ML estimates:

## BiTl2Cl3F2 (space group No. 2)
ML-HSE06 results
predicted band gap: 3.99 eV

## Ti3AuSe6 (space group No. 148)
ML-HSE06 results
predicted band gap: 0.00 eV

## SnHfRu2 (space group No. 225)
ML-HSE06 results
predicted band gap: 0.41 eV

## NaBiTi2O6 (space group Pmc21)
ML-HSE06 results
predicted band gap: 3.99 eV

## ZnSn2Te3 (space group I4/m)
ML-HSE06 results
predicted band gap: 0.70 eV

## Cd3MgO4 (space group No. 31)
ML-evGW0 results
predicted band gap: 2.33 eV

## BeGeTeO6 (space group P42nm)
ML-G0W0 with spin-orbit coupling results
predicted band gap: 4.29 eV

## Ga15In5Li4S32 (space group No. 1)
ML-G0W0 with spin-orbit coupling results
predicted band gap: 3.50 eV

## SnMgP4O12 (space group No. 15)
ML-HSE06 results
predicted band gap: 5.37 eV

## TiNa2K2O4 (space group No. 14)
ML-HSE06 results
predicted band gap: 4.97 eV

## RhCdON (space group No. 29)
ML-HSE06 results
predicted band gap: 0.82 eV

## KMoBr6 (space group C2/c)
ML-HSE06 results
predicted band gap: 0.73 eV